# Surrogate-model predictions for known or invented materials (not simulated directly)

ML-r2SCAN meta-GGA run on NbW2Co (R3) finished: Young's modulus = 261 GPa
ML-r2SCAN+rVV10 run on CsRb2MgH5 (Immm) finished: Young's modulus = 28.6 GPa
ML-r2SCAN meta-GGA run on Ti7CuC6N2 (P31m) finished: Young's modulus = 356 GPa
ML-r2SCAN meta-GGA run on CuAs2O6 (C2/c) finished: Young's modulus = 72 GPa